{"formula": "BiGa₃Mg₁₂Sr₃", "sg": "Cm, no. 8", "xc": "ML-r2SCAN", "bulk modulus [GPa]": 37.4}
{"formula": "NaBaGeTaO₆", "sg": "F-43m, no. 216", "xc": "ML-r²SCANh", "formation energy [eV per atom]": -2.65}
{"formula": "Cd(0001) coating on B₂O₃(01−11) (trigonal boria structure)", "xc": "ML-r²SCAN+rVV10 with HSE06 band edges", "electron barrier [eV]": 2.60}
{"formula": "PtLa₂P", "sg": "R-3m, no. 166", "case": "(0001) slab", "xc": "ML-r2SCAN", "surface energy [J/m²]": 0.90}
{"formula": "amorphous N25H44Si31 at 1.820 g/cm³", "xc": "ML-r²SCAN+rVV10", "remark": "a learned potential made the glass", "formation energy [eV/atom]": -0.49}
{"formula": "β-Ga₂O₃/β-Al₁.₅In₀.₅O₃, strained to β-AlIn₀.₂₅Ga₀.₇₅O₃ (001)", "xc": "an ML model of a dielectric-dependent hybrid with spin–orbit coupling", "remark": "this method failed a lab check", "hole barrier from the first layer into the second [eV]": 0.23}
{"formula": "cubic PbTiO₃(100)/tetragonal Si₃Ge(110) [diamond structure (100)] heterointerface", "xc": "ML-r²SCAN+rVV10 with HSE06 band edges", "valence offset (film less substrate) [eV]": -2.02}
{"formula": "LiIO₃", "sg": "P6₃, no. 173", "xc": "ML-r2SCAN", "static dielectric constant": 7.9}
{"formula": "SmO₃H₃", "sg": "R-3, no. 148", "case": "(01-12) slab", "xc": "ML-r2SCAN", "remark": "4f levels left out", "ionization energy [eV]": 5.83}
{"formula": "GaP/Zn0.8125Cd0.1875S0.25Se0.75 on AlP(001)", "xc": "ML-HSE06 with spin–orbit coupling", "remark": "this method failed a lab check", "electron barrier from the first layer into the second [eV]": -0.27}
{"formula": "Si₀.₄₆₈₇₅Ge₀.₅₃₁₂₅/Al₀.₆₈₇₅Ga₀.₃₁₂₅As₀.₉₃₇₅P₀.₀₆₂₅, strained to Si₀.₇₅Ge₀.₂₅ (001)", "xc": "ML-HSE06 with spin–orbit coupling", "remark": "this method failed a lab check", "hole barrier from the first layer into the second [eV]": 0.50}
{"formula": "Sr0.5Ca0.5Hf0.5Sn0.5O3/PbHfO3 on KNbO3(001)", "xc": "an ML model of a dielectric-dependent hybrid with spin–orbit coupling", "remark": "this method failed a lab check", "electron barrier from the first layer into the second [eV]": -2.29}
{"formula": "LaCu3O6", "sg": "P-3m1", "case": "(0001) surface", "xc": "ML-r²SCAN+U", "surface energy [J/m²]": 0.62}
{"formula": "Fm-3m Pb(110) on Fm-3m Cs2SnCl6(100)", "xc": "ML-r²SCAN+rVV10 with HSE06 band edges", "remark": "this method failed a lab check", "electron barrier [eV]": 0.68}
{"formula": "IrAlZnO₄", "sg": "P-1, no. 2", "xc": "ML-r2SCAN", "formation energy [eV per atom]": -1.89}
{"formula": "Mo₈V₂Al₂Ta₃", "sg": "P4/mmm, no. 123", "xc": "ML-r2SCAN", "plasma frequency [eV]": 4.33}
{"formula": "crystalline Ni3Ir on amorphous ZrO2 with 4.5 O/nm² between them", "xc": "ML-r2SCAN", "remark": "a learned potential made the glass; this method failed a lab check", "effective work function [eV]": 5.29}
{"formula": "BeCdTe₂", "sg": "I-42d, no. 122", "case": "silver in an interstitial position (Agᵢ)", "xc": "an ML model of the study of a defect (r²SCAN+rVV10, against HSE06's band edges)", "remark": "further charges may be stable", "defect's formation energy in mid-gap, under the growth that favours it [eV]": 1.84}
{"formula": "La2GeSe", "sg": "I41/amd", "case": "(101) surface", "xc": "ML-r²SCAN+rVV10", "work function [eV]": 2.98}
{"formula": "W₂Ge", "sg": "I4/mcm, no. 140", "xc": "ML-r2SCAN", "phonon-limited resistivity at 300 K [μΩ cm]": 49}
{"formula": "MgNaBr₃", "sg": "R-3, no. 148", "xc": "ML-r²SCAN+rVV10", "hole mass [m_e]": 2.96}
{"formula": "rhombohedral InSe(0001)/cubic ZnTe(110) heterointerface", "xc": "ML-r²SCAN+rVV10 with HSE06 band edges", "valence offset (film less substrate) [eV]": -0.29}
{"formula": "Ir₂I₃Br₃F₂", "sg": "Cc, no. 9", "xc": "ML-r²SCAN+rVV10", "formation energy [eV per atom]": -0.54}
{"formula": "Zn₀.₃₇₅Cd₀.₃₁₂₅Mg₀.₃₁₂₅Se/Al₀.₄₃₇₅Ga₀.₅₆₂₅Sb, strained to InP (001)", "xc": "ML-HSE06 with spin–orbit coupling", "remark": "this method failed a lab check", "hole barrier from the first layer into the second [eV]": -1.86}
{"formula": "AuZr gate electrode on amorphous ZrO₂", "xc": "ML-r2SCAN", "remark": "a learned potential made the glass; this method failed a lab check", "effective work function [eV]": 3.73}
{"formula": "ZnSr₃O₄", "sg": "Cm, no. 8", "xc": "ML-r2SCAN", "shear modulus [GPa]": 26.6}
{"formula": "Tl₃Fe₂As₂", "sg": "I4/mmm, no. 139", "xc": "ML-r2SCAN", "predicted band gap [eV]": 0.00}
{"formula": "Nb₃InO₉", "sg": "C2/c, no. 15", "xc": "ML-r2SCAN", "electronic permittivity by r2SCAN": 3.35}
{"formula": "hexagonal MoTe₂(0001) covered by orthorhombic LaScO₃(100)", "xc": "ML-r²SCAN+rVV10", "remark": "this method failed a lab check", "work of separation [J/m²]": 0.42}
{"formula": "P21/c HfO2(10-1) on Pnma BaCO3(001)", "xc": "ML-r²SCAN+rVV10 with HSE06 band edges", "valence offset (film less substrate) [eV]": 0.58}
{"formula": "Ba5CuPd2Pt2", "sg": "P2/m", "xc": "ML-r2SCAN", "formation energy [eV per atom]": -0.59}
{"formula": "Pd₄ZnMnNa₄O₁₂", "sg": "R3m, no. 160", "xc": "ML-r2SCAN", "formation energy [eV per atom]": -1.23}